Estimated by a model fitted to DFT

compound & functional & work of separation W$_{sep}$ [J/m^2] \\
\hline
Pnma ScAlO3(001) on P63mc CdSe(10-10) & ML-r²SCAN+rVV10 & 0.5 \\